These calculated values have been blurred a little, so none is exact

At the approximate DFT-HSE06 level, v$_{Si}$-Se$_{Si}$ in diamond cubic Si shows a (+/0) level relative to the valence band maximum of 0.7 eV.
At the approximate DFT-HSE06 level, Cd on Ga's site next to Mn on Ga's site in wurtzite GaN in P63mc shows a (+/0) level relative to the valence band maximum of 0.54 eV.
According to approximate DFT-HSE06, O$_{i}$-Nb$_{Hf}$ in monoclinic HfO$_{2}$ in P2$_{1}$/c, no. 14 (remark: Nb_Hf–O_i(+1) is lower with its parts further apart) has a (2+/+) level relative to the valence band maximum of 0.91 eV.